Surrogate-model predictions

compound; symmetry; system; method; remark; result
GaAs; F-43m; Pd migration by the interstitial mechanism, zinc-blende, charge +1; ML-estimated DFT-HSE06; -; migration barrier 0.27 eV
InGaZnO4; P2/m, No. 10; barium substitutional on gallium next to an yttrium substitutional on gallium (Ba_{Ga}–Y_{Ga}), an ordered alloy; ML-DFT-HSE06; -; association energy for Ba_{Ga}^{×} + Y_{Ga}^{×} → (Ba_{Ga}-Y_{Ga})^{×} (positive means attraction) 0.21 eV
SiO2; P3221; Ga migration by the interstitial mechanism, α-quartz, charge +3; ML-estimated DFT-r2SCAN; -; migration barrier 0.19 eV
cubic Y2O3; Ia-3, No. 206; carbon substitutional on oxygen next to an interstitial potassium atom (C_{O}–K_{i}); surrogate DFT-HSE06; shallow levels aren't counted; (3+/2+) defect level above the top of the valence band 2.71 eV
4H-SiC; -; fluorine substitutional on carbon next to a nitrogen substitutional on silicon (F_{C}–N_{Si}); estimated DFT-HSE06; -; association energy for F_{C}^{••} + N_{Si}^{•} → (F_{C}-N_{Si})^{•••} (positive means attraction) 1.44 eV
wurtzite AlN; P63mc; Hf on Al's site next to La on Al's site; surrogate DFT-HSE06; -; association energy for Hf_{Al}′ + La_{Al}^{×} → (Hf_{Al}-La_{Al})′ (positive means attraction) 0.61 eV
m-HfO2; -; lutetium substitutional on hafnium next to a magnesium substitutional on hafnium (Lu_{Hf}–Mg_{Hf}); ML-predicted DFT-HSE06; shallow levels aren't counted; (1+/0) defect level below the bottom of the conduction band 5.18 eV
sapphire (Al2O3); -; zinc substitutional on aluminum next to an oxygen self-interstitial (Zn_{Al}–O_{i}); estimated DFT-HSE06; -; association energy for Zn_{Al}′ + O_{i}′′ → (Zn_{Al}-O_{i})′′′ (positive means attraction) -0.52 eV
cubic InP; F-43m, No. 216; boron substitutional on indium next to a copper substitutional on indium (B_{In}–Cu_{In}); ML-predicted DFT-HSE06; -; association energy for Fermi level in the middle of the gap (positive means attraction) -0.03 eV
Ga2O3; C2/m; Re migration by the interstitial mechanism, β-phase, charge +4; surrogate DFT-r2SCAN; -; migration barrier 1.6 eV
β-Si3N4; P63/m, No. 176; barium substitutional on silicon next to a vacant nitrogen site (Ba_{Si}–Va_{N}); ML-estimated DFT-HSE06; shallow levels aren't counted; (2-/3-) defect level above the top of the valence band 4.69 eV
bixbyite In2O3; Ia-3; Si on O's site next to interstitial H; ML-DFT-HSE06; shallow levels aren't counted; (3+/1+) defect level above the top of the valence band 1.83 eV
zinc-blende BN; -; oxygen substitutional on nitrogen next to a titanium substitutional on boron (O_{N}–Ti_{B}); surrogate DFT-HSE06; shallow levels aren't counted; (2+/1+) defect level above the top of the valence band 2.35 eV
diamond cubic Si; Fd-3m, No. 227; substitutional palladium impurity next to an interstitial carbon atom (Pd_{Si}–C_{i}); ML-DFT-HSE06; -; association energy for Pd_{Si}^{×} + C_{i}^{×} → (Pd_{Si}-C_{i})^{×} (positive means attraction) 1.6 eV
zinc-blende BAs; -; diffusion of interstitial antimony, singly negative; ML-DFT-r2SCAN; -; migration barrier 1.54 eV
ordered Hf0.5Zr0.5O2; Pc, No. 7; sodium substitutional on zirconium next to a tantalum substitutional on hafnium (Na_{Zr}–Ta_{Hf}), an ordered alloy; ML-DFT-HSE06; shallow levels aren't counted; (1+/0) defect level below the bottom of the conduction band 4.81 eV
wurtzite GaN; P63mc; Ti on Ga's site next to interstitial H; estimated DFT-HSE06; shallow levels aren't counted; (2+/0) defect level above the top of the valence band 2.05 eV
wurtzite BeO; P63mc; Cu on Be's site next to Y on Be's site; surrogate DFT-HSE06; -; association energy for Cu_{Be}^{•} + Y_{Be}^{•} → (Cu_{Be}-Y_{Be})^{••} (positive means attraction) -0.12 eV
zinc-blende ZnSe; F-43m, No. 216; titanium substitutional on zinc next to an interstitial cobalt atom (Ti_{Zn}–Co_{i}); ML-predicted DFT-HSE06; shallow levels aren't counted; (3+/2+) defect level above the top of the valence band 0.48 eV
wurtzite ZnO; -; carbon substitutional on oxygen next to an oxygen antisite on the zinc site (C_{O}–O_{Zn}); surrogate DFT-HSE06; -; association energy for C_{O}^{••} + O_{Zn}^{•} → (C_{O}-O_{Zn})^{•••} (positive means attraction) 4.35 eV
hexagonal La2O3; P-3m1, No. 164; boron substitutional on lanthanum next to an interstitial nitrogen atom (B_{La}–N_{i}); surrogate DFT-HSE06; shallow levels aren't counted; (3+/2+) defect level below the bottom of the conduction band 3.45 eV
ZnTe; F-43m; Cr migration by the interstitial mechanism, zinc-blende, charge +3; ML-estimated DFT-r2SCAN; -; migration barrier 1.2 eV
monoclinic ZrO2; -; vacant zirconium site next to an interstitial chromium atom (Va_{Zr}–Cr_{i}); ML-estimated DFT-HSE06; -; association energy for Va_{Zr}′ + Cr_{i}^{••} → (Va_{Zr}-Cr_{i})^{•} (positive means attraction) 3.98 eV
hafnon (HfSiO4); -; tin substitutional on hafnium next to a tin substitutional on silicon (Sn_{Hf}–Sn_{Si}); ML-DFT-HSE06; shallow levels aren't counted; (1+/0) defect level above the top of the valence band 0.23 eV